Calculated results with some random noise added

At the approximate HSE06 level, Zr on Al's site next to Zr on Al's site in w-AlN shows a -1/-2 thermodynamic level below the CBM of 0.32 eV.

At the approximate HSE06 level, the 1NN complex of the F_O substitutional defect with a vacancy left by a missing Ge atom in α-quartz GeO2 (remark: F_O–v_Ge(+1) can rearrange into a lower defect; F_O–v_Ge can rearrange into a lower defect) shows a transition level below conduction band (+1/0) of 2.47 eV.

According to approximate HSE06, a nearest-neighbor pair of a Ni atom at an interstitial site and N on the Si site in silicon (remark: the host may rearrange around N_Si–Ni_i(0)) has a charge transition level (+1/0) below the conduction band minimum of 0.77 eV.

At the approximate HSE06 level, the nearest-neighbour pair of P on the C sublattice and one Sc atom in place of a host Si atom in 4H-SiC shows a transition level below conduction band (+1/0) of 2.29 eV.

According to approximate HSE06, the Be_Ga-V_In complex in In0.5Ga0.5As, with In and Ga in alternate (001) planes (the real alloy is mostly random) (remark: Be_Ga–v_In(-3) can rearrange into a lower defect; Be_Ga–v_In can rearrange into a lower defect; at or just beyond a band edge in HSE06) has a -2/-3 transition level relative to the CBM (downward) of 0.21 eV.

At the approximate HSE06 level, C on O's site next to interstitial H in α-Al2O3 (remark: C_O–H_i(+5) may not be converged; the host may rearrange around C_O–H_i(+5)) shows a transition level below conduction band (+5/+3) of 6.94 eV.

According to approximate HSE06, the nearest-neighbour pair of a single O vacancy and a vacancy left by a missing O atom in rutile SnO2 (P42/mnm) (remark: at or just beyond a band edge in HSE06) has a +2/+1 transition level relative to the CBM (downward) of -0.33 eV.

According to approximate HSE06, the O_N-Si_N complex in β-Si3N4 (P63/m) has a 0/-1 thermodynamic level below the CBM of 1.77 eV.

At the approximate HSE06 level, substitutional F on the O site adjacent to the F-on-O substitution in cubic Y2O3 shows a -1/-2 thermodynamic level below the CBM of 0.09 eV.

At the approximate HSE06 level, yttrium on the zirconium site beside an aluminum atom occupying a silicon site in zircon (ZrSiO4) shows an energy of the 0/-1 transition below the conduction band bottom of 6.04 eV.

According to approximate HSE06, B on Si's site next to a vacancy of Si in SiGe, ordered as zinc blende (the real alloy is random) (remark: B_Si–v_Si can rearrange into a lower defect) has a CBM-referenced depth of ε(-1/-2) of -0.32 eV.

According to approximate HSE06, Hf on La's site next to Si on La's site in A-type La2O3 (remark: the host may rearrange around Hf_La–Si_La(0)) has a distance of the +2/0 level below the conduction band of 1.07 eV.

At the approximate HSE06 level, the S_O-Zr_Hf pair in monoclinic HfO2 shows a ε(0/-1) measured down from the conduction band edge of 0.02 eV.